Surrogate-model predictions

theta-Al2O3, nearest-neighbour pair of F substituting for O and one Mn atom in an interstitial position by estimated HSE06 → energy gain upon F_O(+1) + Mn_i(0) → F_O–Mn_i(+1) 0.31 eV
HfZrO4 (Pc), complex of Li in place of one Zr atom and Sc on the Hf site, an ordered alloy by ML-HSE06 (remark: shallow levels aren't counted) → transition level above valence band (0/-1) 1.16 eV